Neural-network predictions (not calculations):

## InMnHo (No. 189)
ML-DFT (r2SCAN) results
room-temperature resistivity: 90 uOhm cm

## KAgSn (Pnma)
ML-DFT (r2SCAN) results
room-temperature resistivity: 57 uOhm cm

## Li2ScInPd2Au7 (F-43m)
ML-DFT (r2SCAN) results
room-temperature resistivity: 19.0 uOhm cm

## ZnAl<sub>3</sub>Sr<sub>2</sub>Sb<sub>5</sub>P (No. 123)
ML-DFT (r2SCAN) results
room-temperature resistivity: 36.0 uOhm cm